Read every value below as a machine-learned estimate of what the stated method would give, not as a calculation or measurement. Some random noise has been added.

The table lists the estimated HSE06 binding energy (energy released when two neutral defects form a neutral pair) for the Se_C substitutional defect adjacent to the Cl_C substitutional defect in C (Fd-3m) as about 0.1 eV.
In the estimated HSE06 description of a single Bi4V defect in germanium after capturing H at an interstitial site (remark: all defects neutral), the interstitial trapping energy is 0.3 eV.
System: Fe(110) on O-ended PdCoO2(0001) (delafossite structure) with Mn at a dose of 7.3e14 cm^-2 between them (remark: this method has passed no lab check, and failed one on pairs that react); functional: estimated r2SCAN+rVV10; relaxed separation work (lower of the values for leaving the impurity on the film or on the substrate): 3.6 J/m².
Estimated relaxed adhesion energy (work per area to split the interface, minimized over which surface keeps the impurity) for Ru(0001) bonded to BaO-ended BaZrO3(001) (cubic perovskite structure) with 3.8 atoms/nm² of H in between (remark: not checked against measurements) (estimated r2SCAN): about 0.58 J/m².
